Approximate values from a learned model (not simulated directly):

ML-r2SCAN run on NaLi5P2 (P4/mmm), at 300 K finished: lattice thermal conductivity κ_l in the absence of isotopic disorder = 2.71 W/(m K)
ML-HSE06+SOC run on Si0.25Ge0.65625Sn0.09375/In0.6875Al0.3125As0.625P0.375 on InP(001) (remark: this method failed a lab check) finished: conduction band offset E_c(second layer) − E_c(first layer) = 0.14 eV
ML-r2SCAN+rVV10 run on BaAgCrTe3 (C2) finished: m_e* = 1.29 m₀
ML-PBE0 run on disilicon dinitride oxide (Si2N2O) (Cmc2_1, no. 36), In dopant on a Si site (remark: further charges may be stable) finished: ε(0/1-) − E_v = 1.52 eV